Machine-learning estimates, not calculations

MgO [Fm-3m], C migration by the vacancy mechanism, rock-salt, on Mg's site, paired with a vacancy of Mg, charge 0
functional: surrogate DFT-r2SCAN
migration barrier: 2.73 eV

zinc telluride (ZnTe), scandium–vacancy defect pair (Sc(Zn)–Va(Zn))
functional: ML-estimated DFT-HSE06
complex binding energy for neutral pair from neutral constituents (positive means attraction): 2.31 eV

YF3 [Pnma], Cr migration by the interstitial mechanism, orthorhombic, charge +2
functional: ML-DFT-r2SCAN
migration barrier: 1.61 eV

HfO2 [Pca21], Mg on Hf's site next to interstitial Li
functional: ML-predicted DFT-HSE06
remark: shallow levels aren't counted
trap level Et − Ev (+1/+2): 0.52 eV

gallium(III) nitride (GaN), calcium–potassium defect pair (Ca(Ga)–K(i))
functional: ML-DFT-HSE06
remark: shallow levels aren't counted
trap level Et − Ev (0/+1): 0.21 eV

IGZO (InGaZnO4) [P2/m], gallium–sodium defect pair (Ga(Zn)–Na(i)), an ordered alloy
functional: estimated DFT-HSE06
complex binding energy for Ga(Zn)⁺¹ + Na(i)⁺¹ → (Ga(Zn)-Na(i))⁺² (positive means attraction): -0.49 eV

CdTe [F-43m], Co migration by the interstitial mechanism, zinc-blende, charge 0
functional: ML-DFT-r2SCAN
migration barrier: 0.34 eV

aluminum nitride (AlN), calcium–manganese defect pair (Ca(Al)–Mn(i))
functional: estimated DFT-HSE06
complex binding energy for Ca(Al)⁰ + Mn(i)⁺³ → (Ca(Al)-Mn(i))⁺³ (positive means attraction): 1.71 eV

beta-gallium(III) oxide, molybdenum–chromium defect pair (Mo(Ga)–Cr(i))
functional: ML-estimated DFT-HSE06
complex binding energy for Mo(Ga)⁺¹ + Cr(i)⁺² → (Mo(Ga)-Cr(i))⁺³ (positive means attraction): -0.65 eV

ZnSe [F-43m], Te migration by the vacancy mechanism, zinc-blende, on Se's site, paired with a vacancy of Se, charge +2
functional: ML-predicted DFT-r2SCAN
migration barrier: 1.88 eV

wurtzite ZnO [P63mc], Hf on Zn's site next to interstitial Na
functional: ML-predicted DFT-HSE06
complex binding energy for neutral pair from neutral constituents (positive means attraction): -0.96 eV

fluorite-type calcium fluoride [Fm-3m], Zr(i) diffusion, charge state +2
functional: ML-DFT-r2SCAN
migration barrier: 2.27 eV

Si [Fd-3m], W migration by the interstitial mechanism, diamond-cubic, charge 0
functional: ML-predicted DFT-r2SCAN
migration barrier: 2.12 eV

HZO (HfZrO4) [Pc], aluminum–fluorine defect pair (Al(Zr)–F(i)), an ordered alloy
functional: estimated DFT-HSE06
complex binding energy for Al(Zr)⁻¹ + F(i)⁻¹ → (Al(Zr)-F(i))⁻² (positive means attraction): 0.19 eV

h-BN [P63/mmc], Nb on B's site next to interstitial Na
functional: surrogate DFT-HSE06
remark: shallow levels aren't counted
trap depth Ec − Et (−1/0): 1.47 eV

diamond (carbon), arsenic–nitrogen defect pair (As(C)–N(i))
functional: estimated DFT-HSE06
remark: shallow levels aren't counted
trap level Et − Ev (+1/+2): 0.45 eV

2H-molybdenum disulphide [P6_3/mmc], titanium–zinc defect pair (Ti(Mo)–Zn(Mo))
functional: ML-estimated DFT-HSE06
complex binding energy for EF at the VBM (positive means attraction): 0.49 eV

4H-silicon carbide, zinc–zinc defect pair (Zn(Si)–Zn(Si))
functional: estimated DFT-HSE06
complex binding energy for Zn(Si)⁻² + Zn(Si)⁻² → (Zn(Si)-Zn(Si))⁻⁴ (positive means attraction): -1.93 eV

zinc-blende ZnS, chlorine–silicon defect pair (Cl(S)–Si(Zn))
functional: estimated DFT-HSE06
remark: shallow levels aren't counted
trap level Et − Ev (+1/+3): 1.52 eV

alpha-aluminum oxide [R-3c], silver–lithium defect pair (Ag(Al)–Li(i))
functional: surrogate DFT-HSE06
complex binding energy for neutral pair from neutral constituents (positive means attraction): 7.67 eV

TiSi2 [Fddd], Zn migration by the vacancy mechanism, C54, on Si's site, paired with a vacancy of Si
functional: estimated DFT-r2SCAN
migration barrier: 1.27 eV

monoclinic ZrO2 [P21/c], Si on Zr's site next to Zn on Zr's site
functional: ML-estimated DFT-HSE06
remark: shallow levels aren't counted
trap level Et − Ev (−2/0): 1.36 eV

tetragonal SrTiO3 [I4/mcm], In on Ti's site next to K on Ti's site
functional: ML-DFT-HSE06
remark: shallow levels aren't counted
trap level Et − Ev (0/+1): 0.4 eV

rutile stannic oxide [P4_2/mnm], Cr(i) diffusion, charge state +2
functional: ML-estimated DFT-HSE06
migration barrier: 0.9 eV